# Output of a DFT surrogate for real and hypothetical materials

Calculations on Y2Ni3CoSi4 (P-4m2, no. 115) with ML-r2SCAN yield an estimated band gap of 0.0 eV.
Calculations on the point defect Nb_Zr in Lu2ZrO5 (Cmcm, no. 63) with ML-DD-RSH-CAM (remark: further charges may be stable) yield an acceptor ionization energy (0/−1) of 6.0 eV.
Calculations on Ag2MgSiSe3Te (Cm, no. 8) with ML-r2SCAN (remark: without LO-TO splitting) yield a highest-frequency Γ mode without LO–TO splitting of 403 cm⁻¹.
Calculations on the neutral point defect Va_Co in CoAlSi (P21/m, no. 11) (Co-rich) with ML-r2SCAN yield a ΔEf of 1.4 eV.
Calculations on a (100)-oriented Rh3O4Cl surface (P2/c, no. 13) (from the bulk band edges) with ML-r2SCAN yield an ionisation energy of 6.2 eV.
With an ML model of the study of a defect (r2SCAN, against HSE06's band edges), we obtain for the point defect Mn_Ge in BeGeAsP (Cc, no. 9) (remark: further charges may be stable) a ΔHf of the defect at EF = E_VBM + Eg/2 in its most favorable growth limit of 1.1 eV.
With ML-r2SCAN, we obtain for ZrMo2/BAs (110) a specific interfacial energy of 0.4 J/m².
Calculations on AlZnBi3Sb2O11 (R3m) with ML-r2SCAN yield a bulk modulus K of 102 GPa.
With ML-r2SCAN+rVV10 with HSE06 band edges, we obtain for the NdGaO3 (100)/Si2N2O (110) heterointerface (remark: 4f levels left out) a barrier height for holes going from NdGaO3 to Si2N2O of -1.1 eV.
Calculations on the YScO3/AgTa0.25Nb0.75O3 heterojunction, pseudomorphic on BaSnO3(001) with an ML model of a dielectric-dependent hybrid + SOC (remark: this method failed a lab check) yield a barrier height for holes going from YScO3 to AgTa0.25Nb0.75O3 of -0.7 eV.
Calculations on Sr2InSbSe5 (Cmc21) with ML-HSE06 yield an electronic part of the relative permittivity (εel) of 7.9.
With ML-r2SCAN+rVV10, we obtain for a (310)-oriented CuMg2InTe4 surface (I-4, no. 82) an ionisation energy of 5.2 eV.
With ML-r2SCAN+U, we obtain for V7(PO4)6 (P-1, no. 2) a shear modulus μ of 63 GPa.
With an ML model of a dielectric-dependent hybrid + SOC, we obtain for β-Ga2O3/β-Al1.25In0.5Ga0.25O3 on β-Al0.75Ga1.25O3(010) (remark: this method failed a lab check) a barrier height for electrons going from β-Ga2O3 to β-Al1.25In0.5Ga0.25O3 of 0.3 eV.
With ML-r2SCAN with HSE06's shift, we obtain for melt-quenched amorphous 65HfO2-24TiO2-11WO3 (mol%) (remark: a learned potential made the glass; this method failed a lab check) an estimated Tauc gap of 4.1 eV.
Calculations on the point defect Ge_i in ZrGeTe4 (I41/a, no. 88) (in the growth that favours it most) with ML-r2SCAN with HSE06 band edges (remark: further charges may be stable) yield a formation energy with the Fermi level at midgap of 1.4 eV.